These calculated values have been blurred a little, so none is exact.

The value we adopt for the approximate r2SCAN with HSE06 band edges hole Schottky barrier of W2B on Ga2AsSb(001) (remark: this method failed its lab check) is about 0.5 eV.
What does approximate r2SCAN+rVV10 with HSE06 band edges give for the hole Schottky barrier of the ZrN(100)–1L SnS₂ interface (remark: the sheet didn't stay whole; this method failed a lab check: a barrier's change between two contacts, against spectra)? 2.30 eV.
Here the hole Schottky barrier for the HfN(100)–1L α-In₂Se₃ (octahedral In down) interface (remark: the sheet didn't stay whole; this method failed a lab check: a barrier's change between two contacts, against spectra) is given by approximate r2SCAN+rVV10 with HSE06 band edges as about 2.28 eV.
This section concerns an I4/mmm TiH₂(112) contact to P4₂/mnm TiO₂(100) (remark: this method failed a lab check: a barrier's change between two metals on one substrate), whose hole Schottky barrier in approximate r2SCAN+rVV10 with HSE06 band edges is about 3.3 eV.
Q: What is the approximate r2SCAN+rVV10 with HSE06 band edges hole Schottky barrier for a Fm-3m NdTe(100) contact to P-3m1 Mg₃Nb₆O₁₁(01-12) (remark: this method failed a lab check: a barrier's change between two metals on one substrate; 4f levels left out)? A: 0.12 eV.
The approximate r2SCAN+rVV10 with HSE06 band edges functional places the hole Schottky barrier for Fm-3m TiN(100) on Pm-3m K3OI(110) (remark: this method failed a lab check: a barrier's change between two metals on one substrate) at about 0.68 eV.
Approximate r2SCAN with HSE06 band edges hole Schottky barrier for Re₃B on CdZnTe₂(110) (remark: this method failed its lab check): 1.0 eV.
For reference, the approximate r2SCAN with HSE06 band edges hole Schottky barrier for the crystalline NbW/a-ZrO₂ interface, with 2 interfacial O atoms per nm² (remark: a learned potential made the glass; doubtful) is about 4.09 eV.
Question: For a P6₃/mcm Sc₅Si₃(0001) contact to P6₃/mmc InSe(0001) (remark: this method failed a lab check: a barrier's change between two metals on one substrate), what is the hole Schottky barrier in approximate r2SCAN+rVV10 with HSE06 band edges? Answer: 0.67 eV.
The value we adopt for the approximate r2SCAN+rVV10 with HSE06 band edges hole Schottky barrier of a P3₁21 IrGe₄(10-11) contact to F-43m GaN(110) (remark: this method failed a lab check: a barrier's change between two metals on one substrate) is 1.98 eV.
In approximate r2SCAN+rVV10 with HSE06 band edges, the hole Schottky barrier associated with the RuAl(110)–1L Bi₂Te₃ interface (remark: the sheet didn't stay whole; this method failed a lab check: a barrier's change between two contacts, against spectra) is 0.89 eV.
